# Neural-network predictions for real and hypothetical materials (not calculations)

non-crystalline SiAlTiScOxNy (Si:Al:Ti:Sc = 50:35:9:6, O:N = 70:30) | ML-r²SCAN (remark: a learned potential made the glass) | formation energy -2.42 eV/atom
non-crystalline Al0.55Mg0.29Si0.16O1.435 | ML-r²SCAN (remark: a learned potential made the glass) | formation energy -3.03 eV/atom
amorphous As21Ge7Si72 | ML-r2SCAN+D3 (remark: a learned potential made the glass) | formation energy -0.38 eV/atom
non-crystalline ScSiOxNy (Sc:Si = 63:37, O:N = 83:17) | ML-r²SCAN (remark: a learned potential made the glass) | formation energy -3.02 eV/atom
non-crystalline Si0.1As0.3Sb0.28Te0.32 | ML-r2SCAN+D3 (remark: a learned potential made the glass) | formation energy 0.06 eV/atom
non-crystalline SrSiOxNy (Sr:Si = 70:30, O:N = 76:24) | ML-r²SCAN (remark: a learned potential made the glass) | formation energy -2.54 eV/atom
amorphous Si49La44Al7 oxide | ML-r²SCAN (remark: a learned potential made the glass) | formation energy -3.34 eV/atom
amorphous Sr59Si41 oxide | ML-r²SCAN (remark: a learned potential made the glass) | formation energy -3.18 eV/atom
amorphous Si20S32Te38Ga10 | ML-r2SCAN+D3 (remark: a learned potential made the glass) | formation energy -0.34 eV/atom
non-crystalline Sb0.28Se0.5S0.22 | ML-r2SCAN+D3 (remark: a learned potential made the glass) | formation energy -0.09 eV/atom
non-crystalline SrSiScOxNy (Sr:Si:Sc = 40:40:20, O:N = 68:32) | ML-r²SCAN (remark: a learned potential made the glass) | formation energy -2.61 eV/atom
non-crystalline LaSiOxNy (La:Si = 83:17, O:N = 87:13) | ML-r²SCAN (remark: a learned potential made the glass) | formation energy -3.12 eV/atom
non-crystalline SiLaMgOxNy (Si:La:Mg = 54:27:19, O:N = 86:14) | ML-r²SCAN (remark: a learned potential made the glass) | formation energy -2.89 eV/atom
non-crystalline Sb0.16Te0.84 | ML-r2SCAN+D3 (remark: a learned potential made the glass) | formation energy 0.07 eV/atom
amorphous Si67Mg33 oxide | ML-r²SCAN (remark: a learned potential made the glass) | formation energy -2.91 eV/atom
non-crystalline Sr0.4Si0.32Ti0.28O1.6 | ML-r²SCAN (remark: a learned potential made the glass) | formation energy -3.20 eV/atom
non-crystalline SiAlOxNy (Si:Al = 85:15, O:N = 81:19) | ML-r²SCAN (remark: a learned potential made the glass) | formation energy -2.50 eV/atom
non-crystalline Si0.69Mg0.31O1.69 | ML-r²SCAN (remark: a learned potential made the glass) | formation energy -2.91 eV/atom
non-crystalline SiTaYOxNy (Si:Ta:Y = 53:28:19, O:N = 60:40) | ML-r²SCAN (remark: a learned potential made the glass) | formation energy -2.27 eV/atom
amorphous As23Ge9Te45Se23 | ML-r2SCAN+D3 (remark: a learned potential made the glass) | formation energy 0.04 eV/atom
non-crystalline La0.51Si0.22Ta0.2Mg0.07O1.775 | ML-r²SCAN (remark: a learned potential made the glass) | formation energy -3.38 eV/atom
non-crystalline GeLaOxNy (Ge:La = 88:12, O:N = 69:31) | ML-r²SCAN (remark: a learned potential made the glass) | formation energy -1.75 eV/atom
amorphous Al63Ta25Si12 oxide | ML-r²SCAN (remark: a learned potential made the glass) | formation energy -3.05 eV/atom
non-crystalline SiScMgOxNy (Si:Sc:Mg = 62:30:8, O:N = 70:30) | ML-r²SCAN (remark: a learned potential made the glass) | formation energy -2.53 eV/atom
amorphous Al72La19Si9 oxide | ML-r²SCAN (remark: a learned potential made the glass) | formation energy -3.25 eV/atom
non-crystalline As0.19Te0.33Se0.48 | ML-r2SCAN+D3 (remark: a learned potential made the glass) | formation energy 0.05 eV/atom
amorphous Tl53Si36La11 oxide | ML-r²SCAN (remark: a learned potential made the glass) | formation energy -2.25 eV/atom
amorphous Si60Sr25Ta15 oxynitride with 10% N | ML-r²SCAN (remark: a learned potential made the glass) | formation energy -2.83 eV/atom
amorphous As18Sb21Si7Te54 | ML-r2SCAN+D3 (remark: a learned potential made the glass) | formation energy 0.04 eV/atom
non-crystalline Si0.16Sb0.24Te0.42Se0.18 | ML-r2SCAN+D3 (remark: a learned potential made the glass) | formation energy -0.07 eV/atom
non-crystalline Si0.19Sb0.05Te0.06Se0.7 | ML-r2SCAN+D3 (remark: a learned potential made the glass) | formation energy -0.22 eV/atom
amorphous As62Mo28La10 oxide | ML-r²SCAN (remark: a learned potential made the glass) | formation energy -2.12 eV/atom